ML estimates for possibly hypothetical materials (not first-principles results).

At the ML-r²SCAN level, monoclinic Mg1 O6 P2 Pd1 in #8 shows an E_f of -2.19 eV/atom.

According to ML-r2SCAN+rVV10 with HSE06 band edges, R-3m Sb(0001) on P-3m1 Ge2Sb2Te5(0001) (remark: this method failed a lab check) has an n-SBH of -0.04 eV.

At the ML-r²SCAN level, rhombohedral Fe4 V3(10-17) surface in #148 shows a γ_surf of 2.69 J/m².

According to an ML model of a dielectric-dependent hybrid+SOC, a β-Al0.25In0.25Ga1.5O3/β-Ga1.75In0.25O3 heterostructure on β-Al0.75Ga1.25O3(−201) (remark: this method failed a lab check) has a barrier height for holes going from β-Al0.25In0.25Ga1.5O3 to β-In0.25Ga1.75O3 of -0.01 eV.